| crystal | space group | case | method | remark | result |
|---|---|---|---|---|---|
| fcc Rh | - | isolated S solute atom | ML-r2SCAN meta-GGA | - | solution energy relative to the elemental solute 1.1 eV |
| RuRa₂H₆ | #225 | - | ML-HSE06 hybrid DFT | - | predicted band gap 3.3 eV |
| AgNbO₃/Y₀.₅Bi₀.₅Al₀.₂₅Sc₀.₇₅O₃ heterojunction on LaSc₀.₂₅In₀.₇₅O₃(001) | - | - | an ML model of a dielectric-dependent hybrid with spin–orbit coupling | this method failed a lab check | valence band offset E_v(first layer) − E_v(second layer) 0.0 eV |
| ordered Cd₀.₈₇₅Zn₀.₁₂₅Se | #216 | - | ML-r2SCAN and r2SCAN+rVV10 | - | static dielectric constant κ 10 |
| ZrLa₂Te₅ | #63 | - | ML-r2SCAN meta-GGA | without LO-TO splitting | highest-frequency Γ mode without LO–TO splitting 191 cm-1 |
| AlAsP (12.5% P)/Si heterojunction on Si₀.₅Ge₀.₅(110) | - | - | ML-HSE06 with spin–orbit coupling | this method failed a lab check | conduction band offset E_c(second layer) − E_c(first layer) -0.2 eV |
| Ru₂CoCaP₂ | #227 | - | ML-r2SCAN meta-GGA | - | plasma frequency 3.5 eV |
| Ba₃P₄(100) covered by LaMg₃(110) | - | - | ML-r2SCAN+rVV10 with HSE06 band edges | this method failed a lab check | φ_Bn 0.2 eV |
| crystalline Ta₃Nb–a-Al₂O₃ interface, with 7 interfacial O atoms per nm² | - | - | ML-r2SCAN meta-GGA | a learned potential made the glass | unrelaxed work of separation 1.7 J m⁻² |
| BaI₂ | #41 | - | ML-r2SCAN+rVV10 | - | electron effective mass m* 0.6 mₑ |
| GaSb(110)/Mg₂GeO₄(110) interface | - | - | ML-r2SCAN+rVV10 with HSE06 band edges | - | valence band offset E_v(film) − E_v(substrate) 3.6 eV |
| Be5Te4Se | R3m | H on Se's site | ML-HSE06 hybrid DFT | further charges may be stable | (0/1-) defect level above the top of the valence band 0.8 eV |